Rough figures, taken from calculations and perturbed at random.

The approximate HSE06 functional places the binding energy (positive if they attract) (between neutral defects) for the lithium–sulfur complex (Li_i–S_O) in α-quartz silicon dioxide (P3221) (remark: the host may rearrange around S_O–Li_i(0)) at about 0.09 eV.
For the binding energy (positive if they attract) (between neutral defects) for B on Mg's site next to interstitial H in MgO (Fm-3m), the approximate HSE06 value is about 5.5 eV.
Estimated binding energy (positive if they attract) (between neutral defects) for the nitrogen–nitrogen complex (N_O–N_O) in monoclinic hafnium dioxide (P21/c) (approximate HSE06): 1.39 eV.
For the phosphorus–nitrogen complex (P_C–N_C) in 4H-silicon carbide, the binding energy (positive if they attract) (between neutral defects) at the approximate HSE06 level of theory is 0.6 eV.
The entry for the nitrogen–gallium complex (N_O–Ga_In) in cubic indium sesquioxide records the approximate HSE06 binding energy (positive if they attract) (between neutral defects) as about 0.65 eV.
Approximate HSE06 | the fluorine–fluorine complex (F_S–F_S) in 2H-molybdenum(IV) sulfide | binding energy (positive if they attract) (between neutral defects) | -0.4 eV
Q: What is the approximate HSE06 binding energy (positive if they attract) (between neutral defects) for P on Si's site next to Si on Hf's site in HfSiO4 (I41/amd)? A: about 2.33 eV.
In approximate HSE06, the binding energy (positive if they attract) (between neutral defects) associated with O on N's site next to interstitial N in wurtzite GaN (P63mc) is about 1.62 eV.
The approximate HSE06 value of the binding energy (positive if they attract) (between neutral defects) for F on O's site next to a vacancy of Sn in alpha-SnO (P4/nmm) is about 1.5 eV.
The approximate HSE06 value of the binding energy (positive if they attract) (between neutral defects) for Mg on Al's site next to a vacancy of O in θ-Al2O3 (C2/m) is about 3.0 eV.
